Estimates from a network trained on simulations for materials that may not exist

| Compound | Symmetry | Case | Functional | Remark | Result |
|---|---|---|---|---|---|
| Pm-3m ZrRu(110) on R-3m AgScO2(01-12) | - | - | ML-r²SCAN+rVV10 with HSE06 band edges | this method failed a lab check | electron barrier 0.92 eV |
| Sn | Fd-3m | dilute Ge solute | ML-DFT-r2SCAN | - | heat of solution from its element 0.32 eV |
| Ca2ScUO6 | P21/c, No. 14 | - | ML-r²SCAN+U | without LO-TO splitting | highest zone-center phonon frequency 730 cm-1 |
| amorphous SiO2/HfO2 with an oxide layer of 75% Lu and 25% Pm | - | - | ML-DFT-r2SCAN | a learned potential made the glass; this method failed a lab check; the HfO2 is largely crystalline | threshold shift -0.315 V |
| SmOF (samarium oxyfluoride) | R-3m | Mg incorporated on the Sm sublattice | ML-r²SCAN with HSE06 band edges | further charges may be stable; 4f levels left out | transition level above valence band (0/-1) 1.37 eV |
| Tl2AlCr2Te6 | C2/m, No. 12 | - | ML-r²SCAN+rVV10 | - | bulk modulus 34.5 GPa |
| CrTiN2 | I41/amd | - | ML-DFT-r2SCAN | - | shear modulus 188 GPa |
| cubic BP(100) covered by tetragonal SnO(001), lattice match 2 | - | - | ML-r²SCAN+rVV10 with HSE06 band edges | - | valence offset (film less substrate) 0.46 eV |
| Fd-3m LaRu2(100) on P63/mmc MoSe2(0001) | - | - | ML-r²SCAN+rVV10 with HSE06 band edges | this method failed a lab check | electron barrier 0.53 eV |
| SrTa2O6 | I4/mmm | neutral Sr vacancy, Sr-rich | ML-DFT-r2SCAN | - | formation energy 10.36 eV |
| InAs3P2O14 | Pm-3 | - | ML-r²SCAN+rVV10 | - | formation energy -1.72 eV/atom |
| WO(P2O7) | C2/m, No. 12 | H_i | ML-r²SCAN+rVV10 with HSE06 band edges | further charges may be stable | transition level above valence band (+1/0) 2.63 eV |
| ML HfSe2 supported on NbSe2 | - | - | ML-r²SCAN+rVV10 | - | unrelaxed work of separation 0.26 J/m² |
| melt-quenched amorphous Ge12Si28As6Se54 (at.%) | - | - | ML-r²SCAN+D3 | a learned potential made the glass | formation energy -0.27 eV/atom |
| film of largely disordered La3W on a-ZrO2 | - | - | ML-DFT-r2SCAN | a learned potential made the glass; this method failed a lab check | effective work function 3.51 eV |
| melt-quenched amorphous (Al2O3)0.418(SrO)0.34(SiO2)0.241 | - | - | ML-DFT-r2SCAN | a learned potential made the glass | formation energy -3.17 eV/atom |
| Cs(O2)4 | C2/m | neutral O vacancy, O-rich | ML-DFT-r2SCAN | - | formation energy 0.44 eV |
| melt-quenched amorphous Ta40Te17Se43 (at.%) | - | - | ML-r²SCAN with HSE06's shift | a learned potential made the glass; this method failed a lab check | predicted Tauc gap 1.90 eV |
| β-ZrMo2O8(20-1) covered by hexagonal Na3P(0001) | - | - | ML-r²SCAN+rVV10 with HSE06 band edges | - | valence offset (film less substrate) 3.62 eV |
| Cu5As7 | I4mm | - | ML-DFT-r2SCAN | - | formation energy 0.06 eV/atom |
| Fe5N (201) surface | Pbam, No. 55 | - | an ML model of the study of adsorption in HSE06+D4 (starting from r²SCAN's structures) | - | adsorption energy of OH by HSE06+D4 -1.02 eV |
| Hf4CoAu | P4/mmm | neutral Co vacancy, Co-rich | ML-DFT-r2SCAN | - | formation energy 1.70 eV |
| β-Al1.5Ga0.5O3/β-Al1.25In0.25Ga0.5O3 on β-Al1.25In0.5Ga0.25O3(001) | - | - | an ML model of a dielectric-dependent hybrid + spin-orbit coupling | this method failed a lab check | hole barrier from the first layer into the second -0.06 eV |
| Ag3AsSe4 | Pmn21, No. 31 | As–Se antisite pair, charge: 0 | ML-DFT-r2SCAN | - | energy to exchange two nearby atoms 1.85 eV |